{"formula": "RhPdBi6", "sg": "C2/m", "case": "neutral Rh vacancy, Rh-rich", "xc": "ML-r²SCAN", "formation energy [eV]": 1.52}
{"formula": "CeZr3O8", "sg": "P-1", "case": "neutral Ce vacancy, Ce-rich", "xc": "ML-r²SCAN", "formation energy [eV]": 14.83}